## RuAl(110) on Y-terminated YB2(0001) (aluminium diboride structure)
ML-r2SCAN+rVV10 results
remark: this method failed a lab check
reversible work per unit area to separate the interface into two free surfaces: 3.5 J m-2

## EuFe7O12 (R-3), interstitial Fe
ML-r2SCAN with HSE06 band edges results
remark: further charges may be stable
(+1/0) defect level above the top of the valence band: 2.4 eV

## NaBaP3O9 (P-1), Cl on O's site
ML-r2SCAN with HSE06 band edges results
remark: further charges may be stable
(+1/0) defect level above the top of the valence band: 4.4 eV

## junction between ZnCdSe (Zn content 56.25%) and AlGaAs (Al content 18.75%), (110) orientation, at the in-plane lattice constant of InP
ML-HSE06 + spin-orbit coupling results
remark: this method failed a lab check
ΔEv (Zn0.5625Cd0.4375Se relative to Al0.1875Ga0.8125As): -0.9 eV